Estimates, from a fitted model

# ML-estimated highest phonon frequency [cm⁻¹]
Sm2MnO4 (Fd-3m), 590
SrCa3Ta2O9, 830
AsCa<sub>3</sub>NdO<sub>3</sub>, 490
RbAuI4, 190
Ca0.9Ba0.1CuO2 (P4/mmm), 590
Ge<sub>3</sub>KO<sub>9</sub>Sb, 960
Mo<sub>4</sub>O<sub>13</sub>Ta<sub>2</sub>, 810
Li<sub>3</sub>S<sub>6</sub>SbZn<sub>2</sub>, 440
Mo<sub>8</sub>V, 290
Ge<sub>0.4</sub>Sb<sub>0.4</sub>In<sub>0.2</sub>Te<sub>0.71</sub>S<sub>0.29</sub>, 290
Cl<sub>6</sub>K<sub>2</sub>Tl<sub>2</sub>, 270
Ca<sub>1.83</sub>Mg<sub>0.21</sub>Sb<sub>1.79</sub>O<sub>6.39</sub>, 820
CuO<sub>8</sub>PbS<sub>2</sub>, 1300
CaLa2Ta2N6, 820
K4Zr2Cu3F18, 620
CuIrO<sub>3</sub>, 670
F<sub>8</sub>PdRh<sub>2</sub>, 590
Al<sub>0.54</sub>Y<sub>0.46</sub>N, 780
FeMoSO7, 1300
Sc<sub>0.98</sub>Bi<sub>0.02</sub>OCl, 610
Mg9Sc2Ni4O16, 650
CoRbS<sub>2</sub>, 430
FeO<sub>4</sub>Te, 820
AgCoN<sub>2</sub>O<sub>8</sub>, 1600